Estimates from a network trained on simulations

cubic Ti7NbN8 (Fm-3m), nitrogen vacancy hopping, path: the easiest | ML-r2SCAN on a learned potential's paths | migration barrier 3.33 eV